film of rhombohedral HgIn(11-20) on monoclinic TiO(20-1) / ML-r²SCAN+rVV10 (remark: this method failed a lab check) / work of separation W_sep: 1.70 J/m²
film of tetragonal Cu2HgSiTe4(110) on trigonal HfTe2(0001) / ML-r²SCAN+rVV10 (remark: this method failed a lab check) / work of separation W_sep: 0.21 J/m²